The following values are all machine-learning estimates of the named functional's results, rather than calculations or measurements. Some random noise has been added.

Checked the ML-r2SCAN interfacial dopant segregation energy for a single Pd interstitial at the interface of Si(110) with an overlayer of TiCu2Al (remark: an idealized interface) and got -1.8 eV.
In ML-r2SCAN, the interfacial segregation energy associated with an interface between ErBi and Si(111) containing interstitial Ni (remark: an idealized interface) is -1.7 eV.
Within ML-r2SCAN, the segregation energy (negative when the best interface site is more stable than a site inside the semiconductor) for C on a host lattice site located at the Ge(110)/NbGe2 boundary (remark: an idealized interface) comes to -0.9 eV.
Modelling the Ge-on-Si substitution at the junction of LaIr2 and Si(110) (remark: an idealized interface) with ML-r2SCAN, one finds that the interfacial segregation energy is 0.2 eV.
Method: ML-r2SCAN; property: solute segregation energy (energy with the dopant at its preferred interface site less that with it in the semiconductor); structure: the BeAu/Si(001) heterointerface hosting substitutional Sb on the Si site (remark: an idealized interface); value: -1.17 eV.
Modelling C on the Si sublattice where TaRu (relaxed from COD 1523017) meets Si(111) (remark: an idealized interface) with ML-r2SCAN, one finds that the best-site segregation energy (interface minus semiconductor interior) is about -0.7 eV.
Density functional theory with ML-r2SCAN puts the dopant segregation energy for the TiAl3/Si(111) heterointerface hosting interstitial Au (remark: an idealized interface) at -3.15 eV.
Going by ML-r2SCAN, the segregation energy for a single Zn interstitial at an interface site in the Sc3In/Si(110) stack (remark: an idealized interface) should be -1.7 eV.
For the energy of segregation (dopant at the optimal interface site minus dopant in the semiconductor) for interstitial Ta sitting between the Lu5Si3 film and the Si(001) surface (remark: an idealized interface), the ML-r2SCAN value is -3.2 eV.
The predicted segregation energy (energy change on moving the dopant from inside the semiconductor to its most stable interface site) for a single Pt interstitial at the buried interface of V3Ge-covered SiGe(001) (remark: an idealized interface), using ML-r2SCAN, is -3.24 eV.
Here the segregation energy (best interface site versus semiconductor bulk, negative values favour pile-up) for S at a site normally held by Si at the plane of contact between SrGe (relaxed from COD 2311053) and Si(110) (remark: an idealized interface) is given by ML-r2SCAN as -3.3 eV.
What does ML-r2SCAN give for the best-site segregation energy of one As atom in place of a host Si atom where amorphous Al0.9Mg0.1O1.45 meets SiGe(001) (remark: an idealized interface; a learned potential made the glass)? about -0.6 eV.
For an interstitial C atom at the interface between Y and Si(111) (remark: an idealized interface), the ML-r2SCAN best-site segregation energy (interface minus semiconductor interior) is -3.7 eV.
Entry for the ScGe (CrB type)/SiGe(110) heterointerface hosting the Cr_i defect (remark: an idealized interface): ML-r2SCAN interfacial segregation energy = about -1.33 eV.
For one In atom in place of a host Si atom at the interface that Si(001) forms with CaGe (remark: an idealized interface), the ML-r2SCAN segregation energy (best interface site versus semiconductor bulk, negative values favour pile-up) is about -1.1 eV.
Property: interfacial segregation energy (energy at the preferred interface site, taking the semiconductor interior as zero); system: a single Cu interstitial at the junction of Nb3Ge and Si(001) (remark: an idealized interface); ML-r2SCAN value: about -2.0 eV.
ML-r2SCAN puts the dopant segregation energy (best interface site relative to the semiconductor interior, negative if the interface is preferred) for Au on Si(111) with the S_i defect at the interface (remark: an idealized interface) at -1.8 eV.
